Machine-learning estimates, not calculations

We ran ML-predicted r2SCAN+rVV10 on I-42d MgSiAs2(101) on I-42m Cu2ZnSiTe4(001) and found that its work of separation is 0.69 J/m². We ran ML-predicted r2SCAN+rVV10 on cubic ThN (100) deposited on tetragonal BiOF (001) (remark: this method failed a lab check: work of separation) and found that its work of separation is 1.8 J/m².